The numbers that follow are not calculations or measurements: all are machine-learned estimates of what the specified method would give. Some random noise has been added.

The ML-HSE06 data give the defect-pair binding energy (all species neutral, positive for attraction) for the S_i defect adjacent to Zr on the Ga sublattice in In0.5Ga0.5As, with In and Ga in alternate (001) planes (the real alloy is mostly random) as 1.02 eV.
The ML-HSE06 prediction for the defect-pair binding energy (all species neutral, positive for attraction) of a pair of adjacent defects in CaF2 comprising the Ni_i defect and substitutional La on the Ca site is 0.80 eV.
For Cl at a site normally held by Ge adjacent to substitutional Pt in germanium, we find the ML-HSE06 pair binding energy (neutral charge states, negative if unbound) to be about 1.5 eV.
When a pair of adjacent defects in Si comprising Sc substituting for Si and substitutional vanadium on the Si site (remark: all defects neutral) is treated with ML-HSE06, the defect-pair binding energy is 3.20 eV.
